# Estimates from a network trained on simulations for real and hypothetical materials (not simulated directly)

When phosphorus-site tin in ruthenium tetraphosphide (P-1, no. 2) is calculated with ML-r²SCAN with HSE06 band edges (remark: further charges may be stable), the (1+/0) CTL above the VBM is 0.31 eV.
We ran ML-r²SCAN+rVV10 with HSE06 band edges on the sulfur self-interstitial in palladium thiophosphate (P-3m1, no. 164) (remark: further charges may be stable) and found that its (1+/0) CTL above the VBM is 0.64 eV.
We ran ML-DD-RSH-CAM on an oxygen-site vacancy in Mg5O6Zn (C2/m, no. 12) (remark: further charges may be stable) and found that its (1+/0) CTL above the VBM is 4.53 eV.
We ran ML-HSE06 on phosphorus-site silicon in P3Sr (C2/m, no. 12) (remark: further charges may be stable) and found that its (1+/0) CTL above the VBM is 0.07 eV.
When lanthanum-site manganese in GaLa2N3 (C2/c, no. 15) is calculated with ML-HSE06 (remark: further charges may be stable), the (1+/0) CTL above the VBM is 0.53 eV.
We ran ML-r²SCAN with HSE06 band edges on oxygen-site nitrogen in CaCu7O8 (Cm, no. 8) (remark: further charges may be stable) and found that its (1+/0) CTL above the VBM is 0.29 eV.
We ran ML-r²SCAN+rVV10 with HSE06 band edges on germanium-site vanadium in germanium diselenide (I-42d, no. 122) (remark: further charges may be stable) and found that its (1+/0) CTL above the VBM is 0.43 eV.
When interstitial H in Rb2Sc2US6 (C2/m) is calculated with ML-DD-RSH-CAM (remark: further charges may be stable), the (1+/0) CTL above the VBM is 2.03 eV.
We ran ML-r²SCAN with HSE06 band edges on interstitial La in La3CuO2Se3 (Pnma) (remark: further charges may be stable) and found that its (1+/0) CTL above the VBM is 1.66 eV.
When Sr on Ag's site in AgBi2S3Cl (P21/c) is calculated with ML-r²SCAN+rVV10 with HSE06 band edges (remark: further charges may be stable), the (1+/0) CTL above the VBM is 1.60 eV.
We ran ML-r²SCAN with HSE06 band edges on calcium-site lanthanum in C2S (P21/c, no. 14) (remark: further charges may be stable) and found that its (1+/0) CTL above the VBM is 5.93 eV.
When oxygen-site chlorine in lutetium tantalate (P2/c, no. 13) is calculated with ML-r²SCAN with HSE06 band edges (remark: further charges may be stable), the (1+/0) CTL above the VBM is 4.64 eV.
When a selenium-site vacancy in Se6TiZr2 (P212121, no. 19) is calculated with ML-DD-RSH-CAM (remark: further charges may be stable), the (1+/0) CTL above the VBM is 0.78 eV.
We ran ML-HSE06 on Sc on Mg's site in MgSe (Fm-3m) (remark: further charges may be stable) and found that its (1+/0) CTL above the VBM is 2.39 eV.
When arsenic-site molybdenum in As4FeSi4 (P1, no. 1) is calculated with ML-HSE06 (remark: further charges may be stable), the (1+/0) CTL above the VBM is 0.57 eV.
We ran ML-r²SCAN with HSE06 band edges on Mg on Na's site in Na6CdCl8 (Fm-3m) (remark: further charges may be stable) and found that its (1+/0) CTL above the VBM is 4.45 eV.